Surrogate-model predictions

Fm-3m SnF3(111) on R-3 Ba2BiSbO6(0001) by estimated r²SCAN+rVV10 → work of separation per unit area 1.3 J m⁻²
film of Ta₂C(011̄1) (P3̄m1) on NbAu₂(101̄0) (P6/mmm) by estimated r²SCAN+rVV10 → work of separation per unit area 4.8 J m⁻²
film of Fe(100) (Im3̄m) on VRh₃(100) (Pm3̄m) by estimated r²SCAN+rVV10 → work of separation per unit area 5 J m⁻²
P63/mmc BN(0001) on Fm-3m Li3Sb(111) by estimated r²SCAN+rVV10 → work of separation per unit area 0.3 J m⁻²
film of Ga₂Te₅(100) (I4/m) on Bi₂O₂Te(101) (I4/mmm) by estimated r²SCAN+rVV10 → work of separation per unit area 0.3 J m⁻²
film of Hf₂Si(001) (I4/mcm) on ScPtSb(100) (F4̄3m) by estimated r²SCAN+rVV10 (remark: this method failed a lab check: work of separation) → work of separation per unit area 2.9 J m⁻²
film of ScRh₃(111) (Pm3̄m) on BaBr₂(001) (Pnma) by estimated r²SCAN+rVV10 (remark: this method failed a lab check: work of separation) → work of separation per unit area 0.9 J m⁻²
film of HfSi(001) (Pnma) on NbIr(101) (P4/mmm) by estimated r²SCAN+rVV10 → work of separation per unit area 3.8 J m⁻²
film of Li(100) (Im3̄m) on P₂O₅(100) (Pnma) by estimated r²SCAN+rVV10 (remark: this method failed a lab check: work of separation) → work of separation per unit area 1.1 J m⁻²
Ru(0001) on Al2O3(01−12) (corundum structure) by estimated r²SCAN+rVV10 (remark: this method failed a lab check: a work of adhesion's change between two substrates) → interface separation energy 1.7 J m⁻²
P4/nmm LaOF(100) on R-3m CuCrO2(1-102) by estimated r²SCAN+rVV10 → work of separation per unit area 1 J m⁻²
C2/m Al2O3(100) on Pnma SrHfO3(010) by estimated r²SCAN+rVV10 → work of separation per unit area 2.1 J m⁻²